Machine-learning estimates, not calculations

* Pd(111) on Y-ended YB2(0001) (aluminium diboride structure): ML-predicted r2SCAN+rVV10 (remark: this method has passed no lab check, and failed one on pairs that react) work of separation W_sep 4.4 J/m²